Estimated by a model fitted to DFT

estimated HSE06 hybrid DFT gives the Mg(Hf)-Te(O) complex in monoclinic HfO₂ a binding energy (positive if they attract) (Mg_Hf(-2) + Te_O(0) → Mg_Hf–Te_O(-2)) of 1.14 eV. ML-predicted HSE06 hybrid DFT gives C on Zr's site next to Ta on Hf's site in HfZrO4 in Pc (an ordered alloy) (remark: shallow levels aren't counted) a transition level above valence band (-1/-2) of 4.68 eV.